Estimates for ideal, clean interfaces

- P63/mmc V2AlC(0001) on P21/c MoO2(10-1): ML-r2SCAN+rVV10 work of separation W_sep 4.66 J m-2